A fitted model's guesses (not calculations)

ML-r2SCAN+rVV10 gives La2IrCBi in P4/mmm a CIELAB lightness L* of 73.8.

ML-r2SCAN meta-GGA gives Al8Co13Cu6Hf2LaSr4 in Aea2 a ρλ along the most favorable axis of 21.8 ×10⁻¹⁶ Ω m².

ML-r2SCAN meta-GGA predicts that Nd3Sb8ScTh4 in P1 has a density ρ of 7.98 g/cm3.

ML-r2SCAN shifted to the HSE06 gap predicts that Cs2HfW3O12 in C2 has a static electronic birefringence of 0.074.